Surrogate-model predictions

A Se atom occupying an O site beside Ge at an Al site in θ-Al2O3 was studied in estimated HSE06 (remark: shallow levels aren't counted), where its ε(+2/+1) − E_V equals 0.57 eV. A complex of substitutional Ga on the O sublattice and a vacant O site in ceria (CeO2) (Fm-3m) was studied in surrogate HSE06, where its association energy for Ga_O(0) + v_O(+2) → Ga_O–v_O(+2) equals 1.05 eV. A complex of sodium substituting for tungsten and a missing selenium atom in bulk 2H-WSe2 was studied in ML-estimated HSE06, where its neutral complex dissociation energy equals 1.66 eV. Within estimated HSE06, the Mn_Si substitutional defect adjacent to the Si vacancy in ZrSiO4 (I41/amd) is found to have an energy lowering upon pairing, Mn_Si(+1) + v_Si(0) → Mn_Si–v_Si(+1) of 0.7 eV. Within ML-predicted HSE06, the 1NN complex of Be on the B sublattice with P on the N sublattice in bulk hexagonal BN (remark: shallow levels aren't counted) is found to have a transition level above valence band (+3/+2) of 0.47 eV. The Ti-on-In substitution as a nearest neighbour of Fe substituting for In in zinc-blende InP was studied in ML-HSE06 (remark: shallow levels aren't counted), where its E(0/-1) − E_VBM equals 1.29 eV. Within ML-HSE06, a complex of C substituting for Mo and La in place of one Mo atom in bulk 2H-MoS2 (remark: shallow levels aren't counted) is found to have a location of ε(-1/-2) above the valence band edge of 0.96 eV. The Mn interstitial with charge -1 in Si (Fd-3m) (diamond-cubic) was studied in ML-predicted r2SCAN, where its migration barrier equals 0.75 eV. A complex of S at a site normally held by O and interstitial N at nearest-neighbour separation in cubic Y2O3 (Ia-3) was studied in ML-HSE06 (remark: shallow levels aren't counted), where its +6/+5 thermodynamic level (from VBM) equals 0.12 eV. The -2 state of Se on the S site paired with a S vacancy in ZnS (F-43m) (zinc-blende) was studied in ML-r2SCAN, where its long-range migration barrier equals 2.92 eV. Within ML-predicted HSE06, one Li atom in place of a host Al atom as a nearest neighbour of Ta substituting for Al in w-AlN is found to have a binding energy of the pair in charge state +1 of 1.43 eV. Within ML-HSE06, substitutional Se on the O site next to the Hf_La substitutional defect in rhombohedral LaAlO3 is found to have an energy released by the reaction Hf_La(+1) + Se_O(+2) → Hf_La–Se_O(+3) of 0.36 eV. Within surrogate HSE06, a nearest-neighbor pair of a S_O substitution and molybdenum substituting for gallium in β-Ga2O3 is found to have a binding energy of the pair in charge state +1 of -0.03 eV. Ti on the Ga site beside a B atom occupying a Ga site in zinc-blende GaAs (F-43m) was studied in estimated HSE06, where its complex binding energy for total charge +1 equals -0.03 eV. Within ML-predicted HSE06, the B_Si substitutional defect immediately neighbouring the Si vacancy in alpha-quartz SiO2 (P3221) is found to have a binding energy (positive if they attract) (B_Si(-1) + v_Si(0) → B_Si–v_Si(-1)) of 0.84 eV. Within ML-HSE06, substitutional N on the Ge site adjacent to a vacant Ge site in zinc-blende SiGe (an ordered alloy) is found to have an association energy for N_Ge(-1) + v_Ge(-1) → N_Ge–v_Ge(-2) of 1.04 eV. The Ta_Ga-Be_i pair in wurtzite GaN was studied in ML-estimated HSE06, where its binding energy of the complex formed via Ta_Ga(0) + Be_i(+2) → Ta_Ga–Be_i(+2) equals 0.53 eV. The Ni_Ta–V_Ta complex in rock-salt TaC was studied in ML-predicted r2SCAN, where its long-range migration barrier equals 4.03 eV. Ti at a site normally held by Si and C at an interstitial site side by side in 4H-SiC (P63mc) was studied in surrogate HSE06, where its binding energy (positive if they attract) (Fermi level at the valence band's top) equals 0.91 eV. C in an interstitial position next to vanadium in an interstitial position in tetragonal strontium titanium trioxide was studied in surrogate HSE06, where its pair binding energy (C_i^{+1} + vanadium_i^{+2} → (C_i-vanadium_i)^{+3}, positive if bound) equals 0.38 eV. The first-neighbour pair formed by an extra Mn atom between lattice sites and the Co interstitial in polar orthorhombic HfO2 was studied in surrogate HSE06, where its pair binding energy (Co_i(+1) + Mn_i(0) → Co_i–Mn_i(+1)) equals 0.4 eV. Within surrogate HSE06, the first-neighbour pair formed by Zn occupying one Ga site and C on the P sublattice in zinc-blende GaP is found to have a binding energy (attraction positive) for C_P(-1) + Zn_Ga(-1) + 2 h⁺ → C_P–Zn_Ga(0) of -0.17 eV. Within surrogate HSE06, the 1NN complex of substitutional Bi on the Ge site with O at an interstitial site in germanium is found to have a neutral binding energy of 0.01 eV. The +2 state of Ni_i in InGaAs2 (ordered zinc-blende) was studied in ML-estimated r2SCAN, where its rate-limiting migration barrier equals 0.57 eV. Sn_i^+2 in ZnSe (F-43m) (zinc-blende) was studied in estimated r2SCAN, where its diffusion barrier equals 1.05 eV. A complex of Al substituting for Zn and Sn in place of one Zn atom in zinc-blende ZnTe was studied in estimated HSE06, where its energy lowering upon pairing, Al_Zn(+1) + Sn_Zn(0) → Al_Zn–Sn_Zn(+1) equals 0.19 eV. C on In's site next to interstitial Mn in bixbyite In2O3 was studied in ML-estimated HSE06, where its complex binding energy with E_F at mid-gap equals 0.99 eV. Within ML-estimated HSE06, Mn occupying one Mg site as a nearest neighbour of the H interstitial in rock-salt MgO (remark: shallow levels aren't counted) is found to have a thermodynamic charge transition level (-1/-2) from the valence band of 6.13 eV. The Sr_Sn-V_O pair in rutile SnO2 was studied in surrogate HSE06, where its binding energy for E_F pinned at the conduction band's bottom equals 1.66 eV. Substitutional Zr on the Si sublattice beside P substituting for Si in beta-Si3N4 was studied in surrogate HSE06, where its binding energy for P_Si(-1) + Zr_Si(0) → P_Si–Zr_Si(-1) equals 1.01 eV. The -2 state of interstitial Si in ZrO2 (P21/c) (monoclinic) was studied in ML-r2SCAN, where its migration barrier equals 1.99 eV. Co at an interstitial site and the F-on-O substitution on neighbouring sites in HfZrO4 (Pc) (an ordered alloy) was studied in estimated HSE06 (remark: shallow levels aren't counted), where its thermodynamic +3/+2 level above the valence band equals 2.5 eV.